Estimates for ideal, clean interfaces

According to surrogate r2SCAN+rVV10, NbIr(100) on top of Nb$_3$Te(111) has a work of separation W$_{sep}$ of 5.3 J/m².

At the surrogate r2SCAN+rVV10 level, Cd(0001) on top of corundum-structured Al$_2$O$_3$(11−20) (remark: this method failed a lab check: a work of adhesion's change between two substrates) shows a work of separation W$_{sep}$ of 0.5 J/m².

At the surrogate r2SCAN+rVV10 level, YB$_2$(10-10) on top of PtTe(0001) shows a work of separation W$_{sep}$ of 2 J/m².

According to surrogate r2SCAN+rVV10, Pm-3m SmRh(100) on Fm-3m VN(100) has a work of separation W$_{sep}$ of 2.9 J/m².